Surrogate-model predictions

## Ga(010) on a Ni2B(112) (CuAl2 structure) substrate
estimated r²SCAN+rVV10 results
remark: this method has passed no lab check, and failed one on pairs that react
separation work: 3.22 J/m²

## Ca(001) on YB2(10−11) (aluminium diboride structure)
estimated r²SCAN+rVV10 results
remark: this method has passed no lab check, and failed one on pairs that react
separation work: 1.71 J/m²

## Pm-3m HfRu(110) on I4/mmm In(101)
estimated r²SCAN+rVV10 results
ideal work of separation (W_sep): 2.7 J/m²

## P2/c ScNbO4(110) on Ama2 Sr2SnS4(010)
estimated r²SCAN+rVV10 results
ideal work of separation (W_sep): 0.81 J/m²

## RuB2(100) [Pmmn] grown on NbPd3(101) [I4/mmm]
estimated r²SCAN+rVV10 results
ideal work of separation (W_sep): 4.97 J/m²

## Ni(111) [Fm-3m] grown on PrCd(100) [Pm-3m]
estimated r²SCAN+rVV10 results
ideal work of separation (W_sep): 3.47 J/m²

## LaInO3(100) [Pnma] grown on Ge3N4(10-10) [P31c]
estimated r²SCAN+rVV10 results
ideal work of separation (W_sep): 2.13 J/m²

## WSe2(0001) [P63/mmc] grown on ZnWO4(111) [P2/c]
estimated r²SCAN+rVV10 results
ideal work of separation (W_sep): 0.26 J/m²

## LiGa(111) [Fd-3m] grown on Ir2P(110) [Fm-3m]
estimated r²SCAN+rVV10 results
ideal work of separation (W_sep): 2.59 J/m²

## BeS(110) [F-43m] grown on HgF2(110) [Fm-3m]
estimated r²SCAN+rVV10 results
ideal work of separation (W_sep): 1.84 J/m²

## Co3O4(110) [Fd-3m] grown on NaInS2(10-14) [R-3m]
estimated r²SCAN+rVV10 results
ideal work of separation (W_sep): 1.13 J/m²

## I41/amd Sn(101) on Im-3m Mo(110)
estimated r²SCAN+rVV10 results
ideal work of separation (W_sep): 3 J/m²

## NiAs(10-11) [P63/mmc] grown on KNdTe2(0001) [R-3m]
estimated r²SCAN+rVV10 results
remark: this method failed a lab check: work of separation
ideal work of separation (W_sep): 0.45 J/m²

## W(110) [Im-3m] grown on GdScO3(001) [Pnma]
estimated r²SCAN+rVV10 results
remark: this method failed a lab check: work of separation
ideal work of separation (W_sep): 2.67 J/m²

## VTc(111) [Pm-3m] grown on Y5Ge3(0001) [P63/mcm]
estimated r²SCAN+rVV10 results
ideal work of separation (W_sep): 3.27 J/m²

## Pm-3m ScPd3(110) on Pnma LaFeO3(100)
estimated r²SCAN+rVV10 results
remark: this method failed a lab check: work of separation
ideal work of separation (W_sep): 2.32 J/m²

## C2/m NbAs2(20-1) on Pm-3n V3Sb(110)
estimated r²SCAN+rVV10 results
ideal work of separation (W_sep): 4.11 J/m²

## Mo3Ge(111) [Pm-3n] grown on PdGa(111) [P213]
estimated r²SCAN+rVV10 results
ideal work of separation (W_sep): 4.16 J/m²

## PdTe(0001) [P63/mmc] grown on Bi3Se4(0001) [R-3m]
estimated r²SCAN+rVV10 results
ideal work of separation (W_sep): 0.75 J/m²

## Al(110) [Fm-3m] grown on CdP2(100) [Pna21]
estimated r²SCAN+rVV10 results
remark: this method failed a lab check: work of separation
ideal work of separation (W_sep): 0.9 J/m²

## Fe(110) on a Sn-ended CaSnO3(010) (orthorhombic perovskite structure) substrate
estimated r²SCAN+rVV10 results
remark: this method failed a lab check: a work of adhesion's change between two substrates
separation work: 2.4 J/m²

## CuAu(101) on ZrSiO4(101) (zircon structure)
estimated r²SCAN+rVV10 results
remark: this method failed a lab check: a work of adhesion's change between two substrates
separation work: 1 J/m²

## Ta5Si3(110) [I4/mcm] grown on GaPO4(10-12) [P3121]
estimated r²SCAN+rVV10 results
remark: this method failed a lab check: work of separation
ideal work of separation (W_sep): 2.59 J/m²

## YP(100) [Fm-3m] grown on Pt2Si(100) [I4/mmm]
estimated r²SCAN+rVV10 results
ideal work of separation (W_sep): 2 J/m²